Compound  Space group  Case  Theory  Remark  Result
TaRhIr(20$\bar{2}$1) surface  No. 194  -  ML-r2SCAN+rVV10  -  work function 4.79 eV
P  R-3m  dilute Ru solute  ML-r2SCAN+rVV10  -  solution energy relative to the elemental solute 0.44 eV
KTa$_x$Nb$_{1-x}$O$_3$ (x = 0.25)–KTa$_x$Nb$_{1-x}$O$_3$ (x = 0.75) heterointerface grown on RbAsO$_3$(001)  -  -  an ML model of a dielectric-dependent hybrid + SOC  this method failed a lab check  valence band offset E$_v$(KTa$_{0.25}$Nb$_{0.75}$O$_3$) − E$_v$(KTa$_{0.75}$Nb$_{0.25}$O$_3$) 0.12 eV
ZrTa$_3$C$_4$  No. 221  neutral Ta vacancy, Ta-rich  ML-r²SCAN  -  ΔE$_f$ 4.18 eV
LuGaO$_3$  No. 35  -  ML-r2SCAN and r2SCAN+rVV10  -  static k value 11.6
PbZrO$_3$ (001) [Pbam] with a Nb$_5$N$_6$ (10$\bar{1}$0) [P6$_3$/mcm] overlayer  -  -  ML-r2SCAN+rVV10 with HSE06 band edges  this method failed a lab check  electron barrier height 0.24 eV
Sr$_{21}$Mg$_6$SiPd$_7$O$_{43}$  No. 161  -  ML-G0W0 with spin-orbit coupling  -  predicted VBM–CBM gap 3.72 eV
glassy gallium-tellurium-selenium (9 at.% Ga, 69 at.% Te and 22 at.% Se)  -  -  ML-r2SCAN+rVV10  a learned potential made the glass  per-atom formation energy -0.01 eV/atom
TlAg(BF$_4$)$_2$  No. 148  -  ML-r²SCAN  without LO-TO splitting  top zone-centre optical mode 1083 cm⁻¹
In$_x$Ga$_{1-x}$P (x = 0.25)–Al$_{0.75}$Ga$_{0.25}$As$_{0.375}$P$_{0.625}$ heterointerface grown on GaSb(001)  -  -  ML-HSE06 + SOC  this method failed a lab check  valence band offset E$_v$(In$_{0.25}$Ga$_{0.75}$P) − E$_v$(Al$_{0.75}$Ga$_{0.25}$As$_{0.375}$P$_{0.625}$) 0.20 eV
Ca$_5$Ge$_3$ on top of Si (110)  -  -  ML-r2SCAN with HSE06 band edges  this method failed a lab check  electron barrier height 0.60 eV
Cu$_3$Sc gate on a-Al$_2$O$_3$  -  -  ML-r²SCAN  a learned potential made the glass  ideal work of separation with unrelaxed surfaces 2.60 J m-2